Machine-learning estimates, not calculations

Zr₂Si(101)/CdGeAs₂(110) stack
functional: estimated r2SCAN+rVV10
remark: this method failed a lab check: work of separation
interface separation energy: 2.54 J/m²

ZrN(100)/Pr₂O₂Te(101) stack
functional: estimated r2SCAN+rVV10
remark: this method failed a lab check: work of separation
interface separation energy: 0.86 J/m²